A machine-learned model estimated all of the following values to approximate the stated functional; they are not calculations or measurements. Some random noise has been added.

[ML-HSE06] The Eb for neutral defects (isolated defects minus complex) for the arsenic-niobium pair (As_La–Nb_i) in rhombohedral perovskite AlLaO3 is about 4.9 eV.
The ML-HSE06 number for the binding energy of the complex (neutral pair from neutral constituents, isolated defects minus complex) of the palladium–lithium complex (Pd_{i}–Li_{i}) in baddeleyite (ZrO2) is 0.72 eV.
When the first-neighbour pair formed by one Ta atom adsorbed on the sheet and substitutional Sr on the W site in 1L-WS2 is treated with ML-HSE06, the neutral-pair binding energy is about 2.2 eV.
Going by ML-HSE06, the Eb (energy cost of separating the pair) for neutral defects for a complex of a Se substitutional on O and an As substitutional on O (Se_O–As_O) in hexagonal La2O3 should be -0.6 eV.
For a W–Ti defect pair (W_{i}–Ti_{i}) in ceria (CeO2) (Fm-3m), we find the ML-HSE06 complex binding energy (neutral pair from neutral constituents, > 0 is attractive) to be 0.39 eV.
According to ML-HSE06, the binding energy E_b (neutral defects, isolated defects minus complex) for a pair made of a vanadium interstitial defect and a H interstitial defect in HfSiO4 (I4_1/amd, #141) equals 1.09 eV.
We report the ML-HSE06 binding energy (positive = bound) for neutral pair from neutral constituents for Mo on W's site next to interstitial Ti in 2H-WSe2 (P63/mmc) as about 1.5 eV.
Result for Cd_{Ga}–Cr_{i} in monoclinic InGaZnO4 (indium gallium zinc oxide) (P2/m, an ordered alloy), ML-HSE06 level, binding energy (positive = bound) for neutral defects: 3.34 eV.
Q: What is the ML-HSE06 pairing energy (neutral pair from neutral constituents, positive means attraction) for a defect pair of a H-on-N substitution and a Br-on-N substitution in wurtzite AlN? A: 2.1 eV.
ML-HSE06 puts the binding energy of the complex (isolated defects minus complex) for neutral pair from neutral constituents for the (Zn_Sc + Pd_i) complex in cubic scandium sesquioxide at about 4.69 eV.
In this work, the binding energy (positive if they attract) (between neutral defects) for an Au interstitial defect neighboring Pt at the Mg position in rock-salt MgO at the ML-HSE06 level is about 6.3 eV.
Checked the ML-HSE06 pair binding energy (energy of the isolated neutral defects minus that of the neutral pair) for 1L-WS2 with one Mn atom adsorbed on the sheet sitting right next to the N adatom and got 3.60 eV.
Note on Sb on O's site next to interstitial Zn in α-quartz SiO2 (P3221): binding energy (positive if they attract) (between neutral defects) with ML-HSE06 is 4.3 eV.
For the binding energy E_b (neutral defects, energy released on pairing) of the Ru_i-Na_i associate in cubic calcium fluoride (Fm-3m, #225), ML-HSE06 yields about 0.07 eV.
The table lists the ML-HSE06 binding energy (positive if they attract) (between neutral defects) for F on O's site next to S on O's site in β-Ga2O3 (C2/m) as -0.2 eV.
